{"compound": "amorphous S16Ga12As20Te48Se4", "method": "ML-r2SCAN+D3", "remark": "a learned potential made the glass", "E_form [eV/atom]": -0.09}
{"compound": "Zr8Re5O3", "space_group": "R-3m", "method": "ML-r2SCAN", "remark": "without LO-TO splitting", "maximum zone-center phonon frequency (no LO-TO splitting) [1/cm]": 440}
{"compound": "Zn₂ZrO₄", "space_group": "Imma", "method": "ML-HSE06", "optical permittivity ε_opt": 3.94}
{"compound": "monolayer SnSe on Cd(10-10)", "method": "ML-r2SCAN+rVV10", "unrelaxed W_sep [J/m2]": 0.56}